{"formula": "In0.5Al0.5As0.875P0.125/Cd0.875Mg0.125S0.875Se0.125 heterojunction, coherently strained to (001)-oriented InP", "xc": "ML-HSE06 with spin–orbit coupling", "remark": "this method failed a lab check", "valence band offset ΔEv (positive if lower in Cd0.875Mg0.125S0.875Se0.125) [eV]": 1.11}
{"formula": "In0.625Ga0.375As0.6875P0.3125/AlSb heterojunction, coherently strained to (001)-oriented GaSb", "xc": "ML-HSE06 with spin–orbit coupling", "remark": "this method failed a lab check", "valence band offset ΔEv (positive if lower in AlSb) [eV]": -0.11}
{"formula": "InAlP (75% In)/In0.125Al0.5625Ga0.3125P heterojunction, coherently strained to (110)-oriented In0.1875Al0.6875Ga0.125P", "xc": "ML-HSE06 with spin–orbit coupling", "remark": "this method failed a lab check", "valence band offset ΔEv (positive if lower in In0.125Al0.5625Ga0.3125P) [eV]": 0.43}
{"formula": "GaSb/In0.1875Al0.8125As0.25Sb0.75 heterojunction, coherently strained to (001)-oriented InAs", "xc": "ML-HSE06 with spin–orbit coupling", "remark": "this method failed a lab check", "valence band offset ΔEv (positive if lower in In0.1875Al0.8125As0.25Sb0.75) [eV]": 0.48}
{"formula": "InAlAs (87.5% In)/In0.9375Al0.0625As0.375P0.625 heterojunction, coherently strained to (001)-oriented In0.75Ga0.25As", "xc": "ML-HSE06 with spin–orbit coupling", "remark": "this method failed a lab check", "valence band offset ΔEv (positive if lower in In0.9375Al0.0625As0.375P0.625) [eV]": 0.23}
{"formula": "GaAs/MgS0.625Se0.125Te0.25 on GaAs(001)", "xc": "ML-HSE06 with spin–orbit coupling", "remark": "this method failed a lab check", "valence band offset ΔEv (positive if lower in MgS0.625Se0.125Te0.25) [eV]": 1.11}
{"formula": "GaAsSb (62.5% Sb)/ZnCdSe (56.25% Zn) heterojunction, coherently strained to (001)-oriented InP", "xc": "ML-HSE06 with spin–orbit coupling", "remark": "this method failed a lab check", "valence band offset ΔEv (positive if lower in Zn0.5625Cd0.4375Se) [eV]": 1.37}
{"formula": "InAlAs (43.75% In)/In0.1875Al0.8125As0.875P0.125 heterojunction, coherently strained to (001)-oriented Zn0.375Cd0.625Se", "xc": "ML-HSE06 with spin–orbit coupling", "remark": "this method failed a lab check", "valence band offset ΔEv (positive if lower in In0.1875Al0.8125As0.875P0.125) [eV]": 0.06}
{"formula": "AlAsSb (62.5% Sb)/In0.6875Al0.125Ga0.1875P heterojunction, coherently strained to (001)-oriented InP", "xc": "ML-HSE06 with spin–orbit coupling", "remark": "this method failed a lab check", "valence band offset ΔEv (positive if lower in In0.6875Al0.125Ga0.1875P) [eV]": 0.55}
{"formula": "CdS/InAsP (93.75% P) heterojunction, coherently strained to (110)-oriented ZnSe", "xc": "ML-HSE06 with spin–orbit coupling", "remark": "this method failed a lab check", "valence band offset ΔEv (positive if lower in InAs0.0625P0.9375) [eV]": -1.10}
{"formula": "GaAsSb (43.75% Sb)/AlAsSb (56.25% Sb) heterojunction, coherently strained to (001)-oriented InP", "xc": "ML-HSE06 with spin–orbit coupling", "remark": "this method failed a lab check", "valence band offset ΔEv (positive if lower in AlAs0.4375Sb0.5625) [eV]": 0.36}
{"formula": "Al0.4375Ga0.5625As0.8125Sb0.1875/InAs heterojunction, coherently strained to (110)-oriented GaSb", "xc": "ML-HSE06 with spin–orbit coupling", "remark": "this method failed a lab check", "valence band offset ΔEv (positive if lower in InAs) [eV]": 0.19}
{"formula": "In0.0625Ga0.9375As0.8125P0.1875/In0.125Al0.0625Ga0.8125As heterojunction, coherently strained to (110)-oriented Ge", "xc": "ML-HSE06 with spin–orbit coupling", "remark": "this method failed a lab check", "valence band offset ΔEv (positive if lower in In0.125Al0.0625Ga0.8125As) [eV]": -0.10}
{"formula": "GeSn (3.125% Sn)/ZnMgSe (87.5% Zn) heterojunction, coherently strained to (110)-oriented GaAs", "xc": "ML-HSE06 with spin–orbit coupling", "remark": "this method failed a lab check", "valence band offset ΔEv (positive if lower in Zn0.875Mg0.125Se) [eV]": 1.74}
{"formula": "In0.6875Ga0.3125As0.625Sb0.375/In0.1875Al0.8125As0.25Sb0.75 heterojunction, coherently strained to (001)-oriented InP", "xc": "ML-HSE06 with spin–orbit coupling", "remark": "this method failed a lab check", "valence band offset ΔEv (positive if lower in In0.1875Al0.8125As0.25Sb0.75) [eV]": 0.14}
{"formula": "Si/SiGe (3.125% Ge) heterojunction, coherently strained to (001)-oriented Si0.5Ge0.5", "xc": "ML-HSE06 with spin–orbit coupling", "remark": "this method failed a lab check", "valence band offset ΔEv (positive if lower in Si0.96875Ge0.03125) [eV]": -0.02}